Rough figures, taken from calculations and perturbed at random

The C-Zn pair (C_N–Zn_Al) in wurtzite aluminum nitride (#186) was studied in approximate HSE, where its pairing energy (> 0 is attractive) for C_N× + Zn_Al× → (C_N–Zn_Al)× equals 1.44 eV.
Within approximate HSE, Cl on C's site next to P on C's site in 4H-SiC (P63mc) is found to have a pairing energy (> 0 is attractive) for Cl_C× + P_C• → (Cl_C–P_C)• of -0.43 eV.